Estimates, from a fitted model

# ML-estimated elastic stiffness constant C11 [GPa]; ML-estimated Debye temperature θ_D [K]; ML-estimated volume per atom [Å³]; ML-estimated melting point T_m [kelvins]; ML-estimated indentation hardness [GPa]
Ni3PdPb3F20: 56 269 13.52 842 2.95
HoAlI [No. 189]: 80 192 28.5 1449 2.59
Ta3Ge: 330 257 17.09 2453 9.4
Pd0.25Ta0.75: 400 267 17.17 2263 7.3
MnFePt2: 260 308 14.11 1815 3.69
V3Bi: 250 305 15.84 1594 4.86
ZnMnPd: 160 292 14.80 1298 2.96
In0.98Pb0.02: 48 115 26.1 396 0.282
K2CaPF9: 52 296 15.03 775 1.27
Ba0.6902Zn0.2958Te0.755Sb0.259: 59 185 35.6 1511 1.89
NI3 [P63]: 14 101 37.2 309 0.70
Rb2NaBiCl6: 35 179 30.5 844 0.70
Co3Sc2(SiO4)3: 260 638 10.53 1835 11.5
Si4H6O7: 34 348 12.54 444 2.68
Ba3Al1.9V0.1Si3O12: 170 463 14.32 1907 10.6
Zr0.96Ta0.04: 140 260 23.1 1843 1.62
Pt0.8Ni0.2 [No. 225]: 320 270 14.30 1748 1.42
Mo5GeB2: 460 484 12.71 2367 15.9
Nb3Sb7: 200 325 22.7 1539 5.1
Be2Ir0.04Si0.96O4: 330 895 8.83 1948 16.2
Ti0.18V1.82O3: 310 612 9.97 2037 13.5
Pt0.7Ni0.3: 330 291 13.93 1729 1.76
Nb0.57Pt0.43 [No. 229]: 370 316 16.47 2101 7.6
CaRu4Sb12: 170 269 23.4 1361 4.82